Machine-learning estimates, not calculations

- 4H-SiC in P63mc, Sc on Si's site next to interstitial O: estimated HSE06 binding energy (positive if they attract) (Sc_Si(-1) + O_i(0) → Sc_Si–O_i(-1)) 0.73 eV
- HfO2 in Pca21, Te on O's site next to interstitial Co: ML-estimated HSE06 (remark: shallow levels aren't counted) transition level above valence band (0/-1) 4.87 eV
- Al2O3, mobile interstitial Sc [+3], θ-phase: surrogate r2SCAN long-range migration barrier 1.18 eV
- diamond cubic Si in Fd-3m, complex of a single Pt atom replacing Si and the Cl_i defect at nearest-neighbour separation: estimated HSE06 binding energy for all-neutral constituents 1.46 eV